Output of a DFT surrogate for materials that may not exist (not simulated directly):

ML-DFT-r2SCAN predicts that BaRh7Ge2 [No. 65] has an E_form of -0.31 eV/atom.
ML-DFT-r2SCAN gives amorphous Ti71Y29 oxide (remark: a learned potential made the glass) a static dielectric constant of 27.0.
ML-r2SCAN+U gives SrMn2Fe4O11 (010) [No. 9] an ionization potential of 5.86 eV.
ML-DFT-r2SCAN gives CaYZn5Ni13 [No. 65] an E_form of -0.20 eV/atom.
ML-DFT-HSE06 predicts that SiOS [P4/nmm] has a high-frequency dielectric constant of 3.27.
ML-DFT-HSE06 gives O vacancy in Al2Se3O12 [Pbcn] (remark: further charges may be stable) a charge-state transition level (+/0) referenced to the VBM of 1.41 eV.
ML-RPBE predicts that the (112) surface of MgRh2 [I4/mmm] has an E_ads(H) from RPBE of -0.59 eV.
ML-r2SCAN with HSE06 band edges predicts that a carbon substitutional on nitrogen in P3N5 [No. 15] (remark: further charges may be stable) has a charge-state transition level (+/0) referenced to the VBM of 0.02 eV.
ML-DFT-r2SCAN predicts that Y in hcp Co at 750 K has a ΔG_seg (bulk → GB) of -1.36 eV.
ML-r2SCANh gives Ba5ZrMnN6 [No. 84] (remark: without LO-TO splitting) a highest-frequency Γ mode without LO–TO splitting of 758 cm^-1.
ML-r2SCAN, quasi-harmonic to first order predicts that Te3Cu2 [Fm-3m] has an average linear CTE at room temperature (r2SCAN) of 16.7 ppm/K.
ML-DFT-HSE06 predicts that an interstitial hydrogen atom in YPdSb [No. 216] (remark: further charges may be stable) has a charge-state transition level (0/-) referenced to the VBM of 0.07 eV.
ML-r2SCAN+rVV10 predicts that Nb3Te(110) grown on CdCl2(0001) (remark: this method failed a lab check) has a W_sep of 1.28 J/m².
ML-r2SCAN+D3 gives amorphous gallium-germanium-sulfur (13 at.% Ga, 17 at.% Ge and 70 at.% S) (remark: a learned potential made the glass) an energy of formation per atom of -0.32 eV/atom.
ML-r2SCAN+U gives MgCrF4 (100) [No. 15] an ionization potential of 5.16 eV.
ML-HSE06+D3 gives BiZnInS4 [No. 74] an ε(0) of 21.0.
ML-r2SCAN with hybrid band edges gives an a-Ca2Ga2O5/GaN gate stack (remark: a learned potential made the glass; this method failed a lab check) an electron barrier from GaN into Ca2Ga2O5 of 0.88 eV.
ML-DFT-r2SCAN predicts that CdTiO3 [R-3] has a shear modulus μ of 55 GPa.
an ML model of a dielectric-dependent hybrid + SOC predicts that the interface of CaHfO3 with SrSnO3, coherently strained to (001)-oriented Ba0.5Ca0.5Sn0.75Ti0.25O3 (remark: this method failed a lab check) has an electron barrier from CaHfO3 into SrSnO3 of -2.61 eV.
ML-r2SCAN+rVV10 predicts that KBa2In4BiTe7 [No. 115] has an E_form of -0.93 eV/atom.
an ML model of a dielectric-dependent hybrid + SOC gives KNbO3/KTa0.75Nb0.25O3 on LaScO3(001) (remark: this method failed a lab check) an electron barrier from KNbO3 into KTa0.75Nb0.25O3 of 0.40 eV.
ML-DFT-HSE06 predicts that amorphous silicon-antimony-tellurium (18 at.% Si, 11 at.% Sb and 71 at.% Te) (remark: a learned potential made the glass) has a predicted band gap excluding tail states of 1.50 eV.
ML-DFT-r2SCAN gives Y2In3N5 (10-11) [No. 156] a surface formation energy of 1.40 J/m².
ML-r2SCAN+rVV10 with HSE06 band edges gives an aluminum substitutional on potassium in KTlIn2Te4 [No. 97] (remark: further charges may be stable) a charge-state transition level (+/0) referenced to the VBM of 0.93 eV.